Estimates, from a fitted model

ML-estimated thermal conductivity [W/(m K)]
TbAgP₂: 17.9
CuF₅Tm: 2.21
KInMg: 4.04
Tb₂Se₂O: 2.01
ScSbC: 19.9
BaGeS₃: 1.07
La₂Nb₄O₁₃: 1.86
Rb₃Fe₃HgCl₁₄: 0.97
ZnGa₀.₇₁Al₁.₂₉O₄: 8.5
MgGeAs2: 8.4
La₂Ho₂Ge₂SeO₉: 1.86
CeOSbS₂: 0.91
NiSnV: 6.2
CaHoGeS₃F: 1.22
SmSb₂O: 9.4
LaSnCl₃O₁₁: 1.40
Ca₅Ga₂Sb₆: 1.38
KYbO2: 4.29
LuScO3: 3.33
orthorhombic Gd₃ScO₆ (Cmc2₁, #36): 3.70
MgGeP₂: 21.5
Rb₄BaI₆: 0.63
InAs₀.₀₂Sb₀.₉₈: 9.1
Sc0.3Yb1.7Si2O7: 4.00
CoAgS2: 3.50
C0.6N0.4: 32.9
Lu3Fe5O12: 5.8
Zr₀.₉Br₀.₁NiSn: 6.0
Ga₂AgPSe₂: 1.21
TmHO: 4.60
Ge2Mn3Te6: 1.60
Ba₂S: 7.2